Estimated by a model fitted to DFT

crystal, functional, remark, ideal work of separation [J m⁻²]
film of cubic LaMg2(100) on orthorhombic Y3Ge5(001), ML-r2SCAN+rVV10, -, 2.2
film of hexagonal Er(0001) on TaN(10-11) [P-62m], ML-r2SCAN+rVV10, -, 3.7
film of monoclinic Nb2Se(001) on cubic Ta3Al2C(100), ML-r2SCAN+rVV10, -, 2.3
film of cubic Ta(100) on orthorhombic HfSi2(010), ML-r2SCAN+rVV10, -, 4.5
film of hexagonal WC(11-20) on orthorhombic Pd2B(010), ML-r2SCAN+rVV10, -, 3.1
Fm-3m Rb2TeCl6(111) on I41/amd YVO4(100), ML-r2SCAN+rVV10, -, 0.5
film of tetragonal CoPt(100) on orthorhombic Bi2SiO5(100), ML-r2SCAN+rVV10, this method failed a lab check: work of separation, 2.1
film of trigonal Ti2O(01-11) on orthorhombic CaH2(001), ML-r2SCAN+rVV10, this method failed a lab check: work of separation, 1.2
film of orthorhombic Ga(100) on tetragonal TiAl3(101), ML-r2SCAN+rVV10, -, 2.6
P-3m1 Ta2C(0001) on P63mc GaN(0001)A, ML-r2SCAN+rVV10, this method failed a lab check: work of separation, 4.8
film of tetragonal Mo5Si3(100) on trigonal Ta2C(10-10), ML-r2SCAN+rVV10, -, 5.6
W(110) on LaInO3(001) (orthorhombic perovskite structure), ML-r2SCAN+rVV10, this method failed a lab check: a work of adhesion's change between two substrates, 2.8
film of orthorhombic SrRuO3(010) on orthorhombic GdScO3(001), ML-r2SCAN+rVV10, this method failed a lab check: work of separation, 2.2
film of hexagonal GaN(11-20) on orthorhombic Sr2Si(001), ML-r2SCAN+rVV10, -, 1.2
film of tetragonal Sr2Nb5O9(001) on hexagonal Y5Ge3(10-10), ML-r2SCAN+rVV10, -, 2.3
film of tetragonal TaO2(110) on rhombohedral Ba2NF(0001), ML-r2SCAN+rVV10, this method failed a lab check: work of separation, 1.7
film of rhombohedral Ba3W2O9(11-20) on orthorhombic AlTaO4(001), ML-r2SCAN+rVV10, -, 0.6
film of orthorhombic NdGaO3(001) on cubic TlBr(110), ML-r2SCAN+rVV10, -, 0.9
film of tetragonal Na4OI2(001) on cubic GaP(110), ML-r2SCAN+rVV10, -, 0.2
film of orthorhombic BiTaO4(010) on orthorhombic ZrO2(210), ML-r2SCAN+rVV10, -, 1.1
Im-3m Ta(100) on Fm-3m PtIn2(111), ML-r2SCAN+rVV10, -, 3.2
film of hexagonal NbSe2(0001) on cubic GdSb(100), ML-r2SCAN+rVV10, -, 1.5
film of tetragonal SrGa4(112) on cubic NdCd(100), ML-r2SCAN+rVV10, -, 2
film of cubic LiBr(100) on orthorhombic CaCl2(110), ML-r2SCAN+rVV10, -, 0.4
Cu(001)–Ca-ended CaTiO3(010) (orthorhombic perovskite type) interface, ML-r2SCAN+rVV10, this method failed a lab check: a work of adhesion's change between two substrates, 0.9
film of hexagonal Ca5P3O12F(11-20) on rhombohedral KDyS2(0001), ML-r2SCAN+rVV10, -, 0.7
Fd-3m Ge(111) on P-31m SrSb2O6(10-11), ML-r2SCAN+rVV10, -, 1.5
Ibam Ti6Ge5(010) on Im-3m Mo(110), ML-r2SCAN+rVV10, -, 4.4
film of tetragonal Ta2Ni(211) on tetragonal NdSF(001), ML-r2SCAN+rVV10, this method failed a lab check: work of separation, 2.2
Al(001) on Nb2C(01−11) (anti-CdI2 structure), ML-r2SCAN+rVV10, "this method has passed no lab check, and failed one on pairs that react", 3.2
film of tetragonal In(101) on cubic BP(111)A, ML-r2SCAN+rVV10, this method failed a lab check: work of separation, 1.5
film of cubic LaRu2(111) on cubic HfRu(100), ML-r2SCAN+rVV10, -, 3.4